Approximate values: calculated results with some random noise added.

Going by approximate r2SCAN, the energy relative to the main interface site (Ga site, third atomic layer of GaN) for Mn_Al or Mn_Ga at the Al0.25Ga0.75N/GaN(0001) interface (incorporated dose: 2.85x10^14 at/cm2) should be 0.07 eV.
Method: approximate r²SCAN (Ansatz, on VASP's structure); property: energy of segregation from the bulk; structure: B for Si in the film (site 1, with 2 Ti and 4 Si as neighbours) at a contact of amorphous Ti0.50Si0.50 on Si, wide sample 4; value: about -0.93 eV.
For silver diffusing interstitially in rhombohedral lanthanum aluminate (+1 charge state), the E_m (3D) expected from approximate r2SCAN is about 1.1 eV.
The approximate r²SCAN+rVV10 with HSE06 band edges E_v(ZnF2) - E_v(TeO2) for the ZnF2 (100) (P42/mnm)/TeO2 (101) (P41212) interface is -2.3 eV.
Next is gold-vacancy-assisted migration of gold-site rhenium in gold, where approximate r2SCAN puts the diffusion activation energy Q at about 1.42 eV.
This section concerns Ti migration by the interstitial mechanism in Ga2O3 (C2/m, β-phase, charge +2) (remark: In r2SCAN a form with the displaced host atom further from the guest, or the host further rearranged, lies up to 0.2 eV below the lowest compact form; In r2SCAN, at the highest saddle, a mostly filled level lies 0.21 eV above the host's conduction edge, so with that method's gap the defect may not hold this charge there; The program warned of excitonic_instability at the lowest form or on the highest hop, so an electronic state may not be the lowest; At the highest saddle the closed shell isn't the lowest electronic state), whose migration barrier ΔE_m in all three dimensions (upper limit) in approximate r2SCAN is about 2.65 eV.
For a-Co0.50Si0.50/Si interface model 2 with As_Si in plane 4 (site 2, 4 Si in the first shell), we find the approximate r²SCAN (Ansatz, on VASP's structure, cells: 2) ΔΦ_Bn to be about -0.83 eV.
